# ML estimates for possibly hypothetical materials

Calculations on PaYN$_2$Te (space group I4mm, no. 107) with ML-r2SCAN yield a mean electron mass of 2.60 m_e.
With ML-HSE06 + spin-orbit coupling, we obtain for a GaSb$_{0.125}$As$_{0.875}$/AlP heterostructure, pseudomorphic on GaP(001) (remark: this method failed a lab check) an electron barrier from the first layer into the second of -0.45 eV.
With ML-r2SCAN, we obtain for Sc$_2$LiTe$_3$ (space group Immm, no. 71) a shear modulus of 32.4 GPa.
With ML-r2SCAN, we obtain for the a-SiO$_2$/a-HfO$_2$ heterostructure with a ternary oxide interlayer of 75 cation% Cu and 25 cation% Sc (remark: a learned potential made the glass; this method failed a lab check; the HfO2 is largely crystalline) a threshold shift of -0.447 V.